Estimated by a model fitted to DFT

Formula; Functional; Remark; Result
In(101) bonded to CuAl2-structured Ta2Si(112); ML-predicted r2SCAN+rVV10; this method has passed no lab check, and failed one on pairs that react; interfacial cleavage energy 2.27 J m⁻²
Zn(10-10)/Ir(110); ML-predicted r2SCAN+rVV10; -; work of separation (WoS) 4.15 J m⁻²
ZnIn2Se4(100)/tetragonal BaTiO3(110); ML-predicted r2SCAN+rVV10; -; work of separation (WoS) 0.28 J m⁻²
ScS(100)/BAs(110); ML-predicted r2SCAN+rVV10; this method failed a lab check: work of separation; work of separation (WoS) 1.24 J m⁻²
ZrGe(010)/Nb3Te(110); ML-predicted r2SCAN+rVV10; -; work of separation (WoS) 3.92 J m⁻²
P4/mmm BaNb4O6(001) on I41/amd MoB(001); ML-predicted r2SCAN+rVV10; -; work of separation (WoS) 1.62 J m⁻²
IrO2(100)/AuZn(100); ML-predicted r2SCAN+rVV10; -; work of separation (WoS) 3.03 J m⁻²
Fd-3m ZrW2(111) on Im-3m Nb(111); ML-predicted r2SCAN+rVV10; -; work of separation (WoS) 5.55 J m⁻²
CaI2(0001)/GeSe(001); ML-predicted r2SCAN+rVV10; -; work of separation (WoS) 0.16 J m⁻²
MoC(11-20)/hexagonal C(0001); ML-predicted r2SCAN+rVV10; -; work of separation (WoS) 0.73 J m⁻²
CaTi2O4(001)/Ga4GeO8(201); ML-predicted r2SCAN+rVV10; this method failed a lab check: work of separation; work of separation (WoS) 2.7 J m⁻²
VNi3(001)/Rb2O(111); ML-predicted r2SCAN+rVV10; this method failed a lab check: work of separation; work of separation (WoS) 0.59 J m⁻²
Ni5Ge3(100)/ScPtSb(100); ML-predicted r2SCAN+rVV10; this method failed a lab check: work of separation; work of separation (WoS) 2.65 J m⁻²
PtSn(10-11)/hexagonal NbN(10-12); ML-predicted r2SCAN+rVV10; -; work of separation (WoS) 3.74 J m⁻²
Pnma IrSi(010) on P63/mmc InGaO3(11-20); ML-predicted r2SCAN+rVV10; this method failed a lab check: work of separation; work of separation (WoS) 2.46 J m⁻²
FeNi3(111)/MgCl2(0001); ML-predicted r2SCAN+rVV10; this method failed a lab check: work of separation; work of separation (WoS) 0.29 J m⁻²
NbB2(10-11)/RuAl(100); ML-predicted r2SCAN+rVV10; -; work of separation (WoS) 5.28 J m⁻²
P21/c MoO2(010) on I4/mmm MoSi2(001); ML-predicted r2SCAN+rVV10; -; work of separation (WoS) 1.85 J m⁻²
TmAu(100)/Po(100); ML-predicted r2SCAN+rVV10; -; work of separation (WoS) 2.25 J m⁻²
LiO(0001)/YFeO3(110); ML-predicted r2SCAN+rVV10; -; work of separation (WoS) 1.62 J m⁻²
ScPt3(111)/TiRu(111); ML-predicted r2SCAN+rVV10; -; work of separation (WoS) 4 J m⁻²
AgAlO2(10-10)/InAs(110); ML-predicted r2SCAN+rVV10; -; work of separation (WoS) 0.75 J m⁻²
P63/mcm Y5Ge3(10-10) on Im-3m Fe(110); ML-predicted r2SCAN+rVV10; -; work of separation (WoS) 3.33 J m⁻²
InGaP2(100) [zincblende (110)]/rhombohedral InSe(0001); ML-predicted r2SCAN+rVV10; -; work of separation (WoS) 0.21 J m⁻²
Th(100)/BaCu2O2(001); ML-predicted r2SCAN+rVV10; this method failed a lab check: work of separation; work of separation (WoS) 2.32 J m⁻²
R-3c TeO3(01-12) on Pm-3m K3AuO(110); ML-predicted r2SCAN+rVV10; -; work of separation (WoS) 1.7 J m⁻²
P-62m Pt2Ge(10-11) on Fm-3m PtIn2(110); ML-predicted r2SCAN+rVV10; -; work of separation (WoS) 2.45 J m⁻²
Pd(111) bonded to Al-terminated 211 MAX-structured Ti2AlN(0001); ML-predicted r2SCAN+rVV10; this method has passed no lab check, and failed one on pairs that react; interfacial cleavage energy 4.63 J m⁻²
Al3Sc(111) bonded to rock salt-structured LiF(001); ML-predicted r2SCAN+rVV10; this method failed a lab check: a work of adhesion's change between two substrates; interfacial cleavage energy 0.43 J m⁻²
Ni(111) on V2O5(001) (shcherbinaite structure); ML-predicted r2SCAN+rVV10; this method failed a lab check: a work of adhesion's change between two substrates; interfacial cleavage energy 1.29 J m⁻²
Pm(0001)/Zr3O(0001); ML-predicted r2SCAN+rVV10; -; work of separation (WoS) 2.83 J m⁻²
ZrNi3(10-11)/K3Sb(10-10); ML-predicted r2SCAN+rVV10; this method failed a lab check: work of separation; work of separation (WoS) 1.21 J m⁻²